ML-r2SCAN and HSE06 gives FrPbF5 (space group Imma) an εs of 7. ML-HSE predicts that HfNbO3N (space group #29) has an εs of 28. ML-r2SCAN+U and HSE06 predicts that VOF3 (space group #14) has an εs of 5.3. ML-r2SCAN+U and HSE06 gives Sr2FeTaO6 (space group C2/m) an εs of 39. ML-r2SCAN and r2SCAN+rVV10 predicts that Ba2GeBi4Te10 (space group #135) has an εs of 44. ML-r2SCANh gives Hg2InNbO6 (space group R-3) an εs of 62. ML-r2SCAN and HSE06 predicts that SrAc2MoO6 (space group #14) has an εs of 25. ML-r2SCANh predicts that Ba2Co2O5 (space group #141) has an εs of 18. ML-r2SCAN+rVV10 predicts that Sb2HgKO4 (space group #2) has an εs of 10. ML-r2SCAN and r2SCAN+rVV10 gives Ba2Sr4Ca2MgAl6As12 (space group #62) an εs of 16. ML-PBE0 predicts that Y2Te3 (space group #38) has an εs of 16. ML-r2SCAN and r2SCAN+rVV10 gives (UO2)2(C2O4)(OH)2·2H2O (space group #2) an εs of 6.4.